Estimates, from a fitted model

Columns: ML-estimated high-frequency relative permittivity; ML-estimated highest zone-center phonon frequency [wavenumbers]; ML-estimated T_m [kelvin]; ML-estimated thermal conductivity [W/(cm K)]; ML-estimated average volume per atom [Å³/atom]
TbAlS3 = 6.4, 444, 1400, 0.0138, 20.3
Cd7BiO12 = 5.1, 614, 1300, 0.0325, 13.20
Y2Sn4CN6 = 7.2, 1290, 1300, 0.0343, 16.49
Sn0.7478Ge0.2492Se = 15.6, 202, 900, 0.0087, 25.9
Sr2SnSe4 = 5.5, 242, 1300, 0.0094, 30.1
PdBr4 = 7.0, 280, 420, 0.0169, 28.5
SCl1.6Br2.4 = 4.34, 469, 280, 0.0099, 31.3
orthorhombic TbLuO3 (Pnma) = 4.02, 627, 2500, 0.0232, 13.63
KRb2Br3 = 2.34, 114, 900, 0.0179, 39.4
Al0.64In0.091Ga0.23C0.039N = 4.48, 887, 2100, 0.096, 11.14
Cr6Fe3WSe13S = 13.6, 340, 1400, 0.0221, 18.89
Fe2Ru3O8 = 9.9, 670, 1600, 0.089, 10.31
MgIn8O13 = 3.87, 672, 2000, 0.079, 12.83
LiLaV3GaO11 = 4.00, 968, 1300, 0.0201, 12.91
SrCr2S4 = 7.0, 380, 1700, 0.0241, 19.70
Dy2CuO4 = 5.8, 578, 2000, 0.065, 12.35
Eu0.75Sc2Cd0.25S4 = 6.6, 369, 1800, 0.0176, 21.7
Mo5Br9 = 4.88, 316, 780, 0.0156, 27.9
Fe0.95Cu0.05Cr2S4 = 11.6, 381, 1600, 0.0279, 17.80
Rb3HfZn3F13 = 2.06, 568, 1000, 0.0139, 15.20
Cs0.747Na0.083Mg1.72Sb2 (I4/mmm) = 9.3, 276, 1100, 0.0099, 32.9
BaBe2Sb2 = 11.5, 463, 1600, 0.0388, 24.3
Pb1.83Mg0.4Nb1.6O6.39 = 5.7, 865, 1400, 0.0106, 13.78
Ge3N3.6O0.4 = 4.31, 939, 1700, 0.183, 12.89
AlP0.4As0.6 = 7.8, 429, 2100, 0.312, 21.8
In6SnTe10 = 9.6, 187, 930, 0.0065, 34.9
Se0.95Te0.05 = 9.5, 249, 510, 0.0101, 27.7
SiTa4S8 = 12.4, 533, 1800, 0.0256, 18.50
SrCu2SnSe4 = 7.7, 245, 1100, 0.0086, 25.1
Ba2HgSbS5 = 5.9, 365, 1200, 0.0061, 27.8
In0.65Ga0.35N = 6.1, 666, 1700, 0.313, 13.90
PrNbO4 = 4.55, 808, 2000, 0.0275, 13.57